In place of calculations or measurements, all entries below give a machine-learned model's estimate of what the named method would yield. Some random noise has been added.

For the Ti_i defect at the interface that Si(001) forms with amorphous HfSiO4 (remark: an idealized interface; a learned potential made the glass), we find the estimated r2SCAN segregation energy per dopant atom to be -0.17 eV.
With the estimated r2SCAN functional, the best-site segregation energy for a single Sc interstitial placed at the Zr2Si-on-SiGe(110) interface (remark: an idealized interface) works out to -2.5 eV.
We report the estimated r2SCAN interface segregation energy (lowest-energy interface site minus semiconductor bulk site) for substitutional As on the Si site located at the SiGe(110)/Hf5Ge3 boundary (remark: an idealized interface) as -0.7 eV.
[estimated r2SCAN] The interface segregation energy (referenced to the dopant inside the semiconductor, negative if the best interface site attracts it) for the V2H (relaxed from COD 2300580)/Si(001) heterointerface hosting interstitial S (remark: an idealized interface) is -3.13 eV.
Modelling a single Mg atom replacing Si placed at the Hf5Si3-on-SiGe(110) interface (remark: an idealized interface) with estimated r2SCAN, one finds that the segregation energy (dopant energy at the best interface site minus that inside the semiconductor) is -2.1 eV.
For an extra Au atom between lattice sites where Nb3Sn (relaxed from COD 1523423) meets Si(001) (remark: an idealized interface), the estimated r2SCAN dopant segregation energy (positive if the dopant prefers the semiconductor interior to every interface site) is about -2.8 eV.
Estimated r2SCAN energy of segregation (dopant at the optimal interface site minus dopant in the semiconductor) for a single Na interstitial at the interface of Si(111) with an overlayer of Zr2Si (remark: an idealized interface): -0.95 eV.
Property: interface segregation energy (referenced to the dopant inside the semiconductor, negative if the best interface site attracts it); system: an interstitial Pt atom at the interface of amorphous In0.8Nb0.2O1.7 on Si(001) (remark: an idealized interface; a learned potential made the glass); estimated r2SCAN value: about -1.32 eV.
The value we adopt for the estimated r2SCAN segregation energy (final minus initial energy as the dopant leaves the semiconductor interior for the best interface site) of the Mg_Si substitutional defect at the interface of NiGa (CsCl type) on Si(001) (remark: an idealized interface) is about -3.6 eV.
At the estimated r2SCAN level, the segregation energy (best interface site versus semiconductor bulk, negative values favour pile-up) for a single Mn interstitial placed at the Y5Ge3-on-Si(001) interface (remark: an idealized interface) is -1.8 eV.
In estimated r2SCAN, the best-site segregation energy associated with one In atom in place of a host Ge atom at the interface that Ge(110) forms with Tl (remark: an idealized interface) is -0.5 eV.
Estimated r2SCAN predicts the interface segregation energy (referenced to the dopant inside the semiconductor, negative if the best interface site attracts it) for substitutional In at an interface site in the Y3Si5 (AlB2 type with ordered vacancies)/Ge(110) stack (remark: an idealized interface) to be -0.8 eV.
For the H_i defect in the interfacial region of amorphous Ho0.7Si0.3O1.41N0.16/Ge(001) (remark: an idealized interface; a learned potential made the glass), the bulk-to-interface transfer energy (dopant energy at the best interface site minus that in the semiconductor) at the estimated r2SCAN level of theory is -2.0 eV.
Turning to one Sn atom in place of a host Ge atom at the junction of Bi and Ge(111) (remark: an idealized interface), the estimated r2SCAN dopant segregation energy (best interface site relative to the semiconductor interior, negative if the interface is preferred) amounts to -0.36 eV.
For reference, the estimated r2SCAN segregation energy (final minus initial energy as the dopant leaves the semiconductor interior for the best interface site) for one Bi atom in place of a host Si atom in the interfacial region of NbS (relaxed from COD 1539266)/Si(001) (remark: an idealized interface) is about -2.08 eV.
Evaluating the interface segregation energy for a single C interstitial at an interface site in the Mo3Ge/Si(001) stack (remark: an idealized interface) with estimated r2SCAN gives about -2.8 eV.
The dopant segregation energy for the Sb_Si substitutional defect at the interface between ZrH and Si(110) (remark: an idealized interface), according to estimated r2SCAN, is -0.9 eV.
